ML-r2SCAN+rVV10 gives Sn (100)/N-terminated Ta₂N (11−21) (remark: this method failed a lab check) a work of separation of 1.21 J m-2. ML-r2SCAN+rVV10 predicts that Tl (0001)/LiYF₄ (112) (remark: this method failed a lab check) has a work of separation of 0.27 J m-2.